ML-r²SCAN+rVV10 gives La<sub>8</sub>AsTe<sub>4</sub>S<sub>3</sub> [R-3m] an imaginary dielectric function ε<sub>2</sub> (interband only) at 5 eV of 7.69.
ML-r2SCAN meta-GGA predicts that Pd2K2Rh [C2/m] has an imaginary dielectric function ε<sub>2</sub> (interband only) at 5 eV of 2.69.
ML-r2SCAN meta-GGA predicts that SnAuCu<sub>6</sub> [P-1] has an imaginary dielectric function ε<sub>2</sub> (interband only) at 5 eV of 6.11.
ML-r2SCAN meta-GGA predicts that Rh6ScAl5 [Cmmm] has an imaginary dielectric function ε<sub>2</sub> (interband only) at 5 eV of 7.66.
ML-r2SCAN meta-GGA gives Sr2PdAu4Ga3 [P-4m2] an imaginary dielectric function ε<sub>2</sub> (interband only) at 5 eV of 5.26.
ML-r2SCAN meta-GGA gives Ca<sub>10</sub>Sc<sub>15</sub>Ti<sub>2</sub>Ga<sub>8</sub>Ge<sub>12</sub>Ir<sub>3</sub> [Pm] an imaginary dielectric function ε<sub>2</sub> (interband only) at 5 eV of 8.36.
ML-r2SCAN meta-GGA gives Ga<sub>2</sub>Pt<sub>2</sub>LaY [F-43m] an imaginary dielectric function ε<sub>2</sub> (interband only) at 5 eV of 8.31.
ML-r²SCAN+rVV10 predicts that Sr3Sc2Sb4 [C2/m] has an imaginary dielectric function ε<sub>2</sub> (interband only) at 5 eV of 7.27.
ML-r2SCAN meta-GGA gives Sr3Sc6Al11Zn2Ga9 [P3m1] an imaginary dielectric function ε<sub>2</sub> (interband only) at 5 eV of 7.24.
ML-r2SCAN meta-GGA predicts that LaYPd5Ge2 [P4/mmm] has an imaginary dielectric function ε<sub>2</sub> (interband only) at 5 eV of 7.54.
ML-r2SCAN meta-GGA gives SnRu<sub>3</sub>W<sub>5</sub>Ti [P4/nmm] an imaginary dielectric function ε<sub>2</sub> (interband only) at 5 eV of 15.5.
ML-r2SCAN meta-GGA gives SnZn<sub>8</sub>La<sub>4</sub>Sb<sub>3</sub>N<sub>4</sub> [Cm] an imaginary dielectric function ε<sub>2</sub> (interband only) at 5 eV of 8.6.
ML-r2SCAN meta-GGA gives Y3Cu5Si2 [P4/mbm] an imaginary dielectric function ε<sub>2</sub> (interband only) at 5 eV of 7.99.
ML-r2SCAN meta-GGA gives LaNi4Ga [Cmmm] an imaginary dielectric function ε<sub>2</sub> (interband only) at 5 eV of 6.99.
ML-r2SCAN meta-GGA gives Re<sub>3</sub>Ti<sub>2</sub>Y<sub>3</sub> [P-3m1] an imaginary dielectric function ε<sub>2</sub> (interband only) at 5 eV of 9.0.
ML-r2SCAN meta-GGA predicts that Zn<sub>6</sub>PtPd [Pmm2] has an imaginary dielectric function ε<sub>2</sub> (interband only) at 5 eV of 6.54.
ML-r2SCAN meta-GGA gives HfScPr<sub>2</sub>As<sub>4</sub> [P2/m] an imaginary dielectric function ε<sub>2</sub> (interband only) at 5 eV of 9.8.
ML-r²SCAN+rVV10 predicts that Tl<sub>3</sub>Al<sub>3</sub>TaS<sub>9</sub>N<sub>2</sub> [R3] has an imaginary dielectric function ε<sub>2</sub> (interband only) at 5 eV of 6.19.
ML-r2SCAN meta-GGA predicts that Ru<sub>13</sub>Sc<sub>9</sub>La<sub>15</sub> [Cmcm] has an imaginary dielectric function ε<sub>2</sub> (interband only) at 5 eV of 7.06.
ML-r2SCAN meta-GGA gives Rh<sub>18</sub>Ni<sub>5</sub>Ga<sub>2</sub>Hf<sub>3</sub> [P4/mmm] an imaginary dielectric function ε<sub>2</sub> (interband only) at 5 eV of 7.89.
ML-r2SCAN meta-GGA predicts that Zn<sub>6</sub>MgPt<sub>2</sub> [C2/m] has an imaginary dielectric function ε<sub>2</sub> (interband only) at 5 eV of 6.37.
ML-r²SCAN+rVV10 predicts that Tb<sub>8</sub>TePdSe<sub>6</sub> [Cmm2] has an imaginary dielectric function ε<sub>2</sub> (interband only) at 5 eV of 7.05.
ML-r2SCAN meta-GGA gives PtHgP [P4/nmm] an imaginary dielectric function ε<sub>2</sub> (interband only) at 5 eV of 8.16.
ML-r2SCAN meta-GGA gives GaLaTi<sub>4</sub> [Pc] an imaginary dielectric function ε<sub>2</sub> (interband only) at 5 eV of 6.85.